Machine-learning estimates for possibly hypothetical materials (not simulated directly):

| compound | space group | functional | predicted onset energy in excess of the band gap Eg [eV] |
|---|---|---|---|
| Ti2O3(SO4) | P2/c | ML-r2SCAN+rVV10 shifted to the HSE06 gap | 0.127 |
| CsTl2CuBr5 | P-1 | ML-r2SCAN+U+rVV10 shifted to the HSE06 gap | 0.065 |
| NaK2ScBr6 | C2 | ML-r2SCAN+rVV10 shifted to the HSE06 gap | 0.083 |
| Ca3CoSc4S10 | Pca2_1 | ML-r2SCAN+U shifted to the HSE06 gap | 0.250 |
| Na3La3TeS8 | R-3m | ML-r2SCAN shifted to the HSE06 gap | 0.282 |
| Cd2GeP4 | Pnma | ML-r2SCAN+rVV10 shifted to the HSE06 gap | 0.530 |
| Rb8CdIn2Br6F6 | R-3c | ML-r2SCAN shifted to the HSE06 gap + spin-orbit coupling | 0.036 |
| C8H7NO3 | Pc | ML-r2SCAN+rVV10 shifted to the HSE06 gap | 0.065 |
| Sr2Ca3V3O13 | P-1 | ML-r2SCAN shifted to the HSE06 gap | 0.100 |
| K2NaSbO4 | P21/m | ML-r2SCAN shifted to the HSE06 gap | 0.267 |
| Tl2Mg3Cl8 | R-3m | ML-r2SCAN shifted to the HSE06 gap + spin-orbit coupling | 0.148 |
| AlAs3PSe6S4 | P-1 | ML-r2SCAN+rVV10 shifted to the HSE06 gap | 0.161 |
| Te4H6N2O7SSr | P-1 | ML-r2SCAN+rVV10 shifted to the HSE06 gap | 0.107 |
| SrBaGeS4 | P-1 | ML-r2SCAN shifted to the HSE06 gap + spin-orbit coupling | 0.264 |
| Ra2PO2N2H | P2_12_12_1 | ML-r2SCAN shifted to the HSE06 gap | 0.510 |
| RbCaNpBr6 | P-31c | ML-r2SCAN+U+rVV10 shifted to the HSE06 gap | 0.738 |
| BaVTeO6 | P-31c | ML-r2SCAN shifted to the HSE06 gap | 0.082 |
| LiScSnF6 | P312 | ML-r2SCAN shifted to the HSE06 gap | 0.142 |
| In2CrF6 | C2/m | ML-r2SCAN+rVV10 shifted to the HSE06 gap | 0.331 |
| Li6CdCl8 | Fm-3m | ML-r2SCAN+rVV10 shifted to the HSE06 gap | 0.260 |
| Na2Y3LiS6 | C2/m | ML-r2SCAN+rVV10 shifted to the HSE06 gap | 0.830 |
| FrTl2F7 | Cmmm | ML-r2SCAN shifted to the HSE06 gap | 0.582 |
| FrFe3AuF15 | P1 | ML-r2SCAN+U shifted to the HSE06 gap | 0.143 |
| Ba3ZnSn4O12 | Pmmm | ML-r2SCAN shifted to the HSE06 gap | 0.694 |